{"formula": "AlIn15Ga4Ag2", "sg": "No. 156", "xc": "ML-r2SCAN meta-GGA", "K_0 [GPa]": 48}
{"formula": "Sc8Ti3Zn2Tc6Sn3", "sg": "No. 166", "xc": "ML-r2SCAN meta-GGA", "K_0 [GPa]": 125}
{"formula": "SAuCd2", "sg": "No. 10", "xc": "ML-r2SCAN meta-GGA", "K_0 [GPa]": 67}
{"formula": "lithium ditungstate", "sg": "No. 2", "xc": "ML-r2SCAN+U", "K_0 [GPa]": 59}
{"formula": "PdNi2AsO6", "sg": "No. 146", "xc": "ML-r2SCAN+U", "K_0 [GPa]": 196}
{"formula": "Cs4Sc2Al2CdO9", "sg": "No. 14", "xc": "ML-r2SCAN+U", "K_0 [GPa]": 55}
{"formula": "CsRbCuAs", "sg": "No. 14", "xc": "ML-r2SCAN meta-GGA", "K_0 [GPa]": 18}
{"formula": "Sr2LaZn4O5", "sg": "No. 26", "xc": "ML-r2SCAN meta-GGA", "K_0 [GPa]": 89}
{"formula": "Ca6Co23", "sg": "No. 225", "xc": "ML-r2SCAN meta-GGA", "K_0 [GPa]": 106}
{"formula": "Cr2Si3", "sg": "No. 139", "xc": "ML-r2SCAN meta-GGA", "K_0 [GPa]": 208}
{"formula": "Sr2Ga2Ni9As5", "sg": "Pm", "xc": "ML-r2SCAN meta-GGA", "K_0 [GPa]": 112}
{"formula": "Rb2BaNpS4", "sg": "No. 5", "xc": "ML-r2SCAN+rVV10", "K_0 [GPa]": 35}
{"formula": "Mo3CrC4", "sg": "No. 187", "xc": "ML-r2SCAN meta-GGA", "K_0 [GPa]": 348}
{"formula": "LaMgRh4", "sg": "No. 216", "xc": "ML-r2SCAN meta-GGA", "K_0 [GPa]": 152}
{"formula": "Be3Ga9O16", "sg": "No. 164", "xc": "ML-r2SCAN meta-GGA", "K_0 [GPa]": 200}
{"formula": "Ca2CdI6", "sg": "No. 160", "xc": "ML-r2SCAN+rVV10", "K_0 [GPa]": 15}